ML-DFT (r2SCAN) predicts that ThFeSn4 (Cmcm) has a formation energy of -0.17 eV per atom.